Within ML-r2SCAN+rVV10, Cd3ZnCl8 (R-3m) is found to have an electron effective mass of 0.4 m₀.

Within ML-r2SCAN+rVV10, the (11-2) surface of Ba₇Se₅S (C2) is found to have a WF of 2.1 eV.

monolayer MoSi₂N₄/Sn(101) was studied in ML-r2SCAN+rVV10, where its unrelaxed work of separation W_sep equals 0.3 J/m^2.

Within ML-r²SCAN, Ca₃Ge₂As₄ (P2₁/c) (at 300 K) is found to have a phonon thermal conductivity of the isotopically pure crystal of 4 W/m·K.

A tungsten antisite on the germanium site (W(Ge)) in Ag₆GeWS₈ (F-43m) was studied in ML-r2SCAN with HSE06 band edges (remark: further charges may be stable), where its (+1/0) charge transition level above the VBM equals 0.9 eV.

Within ML-r²SCAN, Ca₄P₂Au (R-3m) is found to have a K0 of 40 GPa.

Within ML-r²SCAN, the (110) surface of La₅PtGa₂ (Pbam) is found to have a WF of 2.7 eV.

Sr on Bi's site in SrBi2Ta2O9 (Cmc21) was studied in an ML model of the study of a defect (r2SCAN, against HSE06's band edges) (remark: further charges may be stable), where its defect formation energy E_f (EF at midgap, most favorable chemical potentials) equals 0.4 eV.

The (100) surface of Sc₂PdO₆ (P2₁2₁2₁) was studied in ML-r²SCAN, where its surface energy γ equals 1.1 J/m^2.

Within ML-r2SCAN with HSE06 band edges, Cl on O's site in ZnAl2SnO6 (P21) (remark: further charges may be stable) is found to have a (+1/0) charge transition level above the VBM of 4.3 eV.

C₈H₉BrO₂ (Pnma) was studied in ML-r2SCAN+rVV10, where its heat of formation equals -0.2 eV per atom.

Pb2CdSi2O7 (Cm) was studied in ML-r²SCAN, where its electronic part of the relative permittivity at the r²SCAN level equals 3.9.